Rough figures, taken from calculations and perturbed at random.

Question: For Bi(0001) on SnO2(110) (rutile structure), what is the electron barrier in approximate r²SCAN+rVV10 with HSE06 band edges? Answer: -0.20 eV.
The predicted electron barrier for the AuGa₂–ZnS(110) interface (remark: this method failed a lab check: a barrier's change between two contacts on one III–V crystal; this method failed a lab check: a barrier's change between two nitrides or other such compounds on Si or Ge), using approximate r²SCAN with HSE06 band edges, is 1.77 eV.
Here the electron barrier for a film of FeNi(001) on tetragonal BaTiO₃(100) (remark: this method failed a lab check: a barrier's change between two metals on one substrate) is given by approximate r²SCAN+rVV10 with HSE06 band edges as about -0.11 eV.
This section concerns the OsB₂–4H-SiC(0001̄) interface (remark: this method failed its lab check), whose electron barrier in approximate r²SCAN with HSE06 band edges is about 1.57 eV.
For the electron barrier for La(111) on KCl(001) (rock salt structure), the approximate r²SCAN+rVV10 with HSE06 band edges value is 1.24 eV.
The electron barrier obtained with approximate r²SCAN with HSE06 band edges for the HfNi₂Ga–4H-SiC(0001) interface (remark: this method failed its lab check) is about 1.21 eV.
Next is MoN on α-Ga2O3(11-20) (remark: this method failed its lab check), where approximate r²SCAN with HSE06 band edges puts the electron barrier at about 0.26 eV.
Applied to a film of Pt₂Ge(101̄0) on MgGeO₃(110) (remark: this method failed a lab check: a barrier's change between two metals on one substrate), approximate r²SCAN+rVV10 with HSE06 band edges gives the electron barrier as about 1.1 eV.
For amorphous Hf0.8Y0.2O1.9 on SiGe (remark: a learned potential made the glass; this method failed its lab check), the electron barrier expected from approximate r²SCAN with hybrid band edges is about 2.0 eV.
Modelling Fe(110) deposited on V₂O₅(001) with approximate r²SCAN+rVV10 with HSE06 band edges, one finds that the electron barrier is about 0.43 eV.
Note on a film of NbRh₃(111) on SrCu₂O₂(100) (remark: this method failed a lab check: a barrier's change between two metals on one substrate): electron barrier with approximate r²SCAN+rVV10 with HSE06 band edges is about 1.58 eV.
